Estimates for ideal, clean interfaces

Crystal & Theory & Remark & Result \\
\hline
trigonal Li2ZrF6(10-11) with a cubic NiAl(110) overlayer & ML-predicted r2SCAN+rVV10 & this method failed a lab check: work of separation & work per unit area to separate the interface into two free surfaces 0.27 J/m^2 \\
hexagonal NiAs(10-10) with a fcc Rh(110) overlayer & ML-predicted r2SCAN+rVV10 & - & work per unit area to separate the interface into two free surfaces 3.59 J/m^2 \\
orthorhombic Bi2TeO6(010) with a fcc Cu(100) overlayer & ML-predicted r2SCAN+rVV10 & this method failed a lab check: work of separation & work per unit area to separate the interface into two free surfaces 1.6 J/m^2 \\
interface between Ce(111) and MnP-type IrSi(011) & ML-predicted r2SCAN+rVV10 & this method has passed no lab check, and failed one on pairs that react & reversible work per unit area to separate the interface into two free surfaces 3.7 J/m^2 \\
α-Ga(100) with an orthorhombic Ni2Ge(101) overlayer & ML-predicted r2SCAN+rVV10 & - & work per unit area to separate the interface into two free surfaces 2.48 J/m^2 \\
tetragonal TiH2(112) with a MAX-phase Ti2AlN(10-10) overlayer & ML-predicted r2SCAN+rVV10 & - & work per unit area to separate the interface into two free surfaces 2.66 J/m^2 \\
cubic ThN(111) with a tetragonal MnIr(112) overlayer & ML-predicted r2SCAN+rVV10 & - & work per unit area to separate the interface into two free surfaces 3.67 J/m^2 \\
Pnma TiB(001) on I41/a HfGeO4(001) & ML-predicted r2SCAN+rVV10 & this method failed a lab check: work of separation & work per unit area to separate the interface into two free surfaces 2.24 J/m^2 \\
tetragonal BaMoO4(001) with an orthorhombic FeP2(101) overlayer & ML-predicted r2SCAN+rVV10 & - & work per unit area to separate the interface into two free surfaces 0.74 J/m^2 \\
orthorhombic P2O5(100) with a fcc Au(111) overlayer & ML-predicted r2SCAN+rVV10 & this method failed a lab check: work of separation & work per unit area to separate the interface into two free surfaces 0.2 J/m^2 \\
I41md NbAs(001) on Pnma IrSi(011) & ML-predicted r2SCAN+rVV10 & - & work per unit area to separate the interface into two free surfaces 4.47 J/m^2 \\
interface between Cu3Au(111) and VSi-terminated A15-type V3Si(001) & ML-predicted r2SCAN+rVV10 & this method has passed no lab check, and failed one on pairs that react & reversible work per unit area to separate the interface into two free surfaces 3.51 J/m^2 \\